Q: What does ML-r2SCAN meta-GGA give for Te-doped Cu at 850 K?
A: The free energy of segregation to grain boundaries is -0.9 eV.

Q: What does ML-r2SCAN meta-GGA give for Sc-doped Au at 850 K?
A: The free energy of segregation to grain boundaries is -0.1 eV.

Q: What does ML-r2SCAN meta-GGA give for Au in Cu at 600 K?
A: The free energy of segregation to grain boundaries is -0.3 eV.

Task: estimate the ML-r2SCAN meta-GGA result for Li-doped Pt at 850 K.
Answer: free energy of segregation to grain boundaries 0.0 eV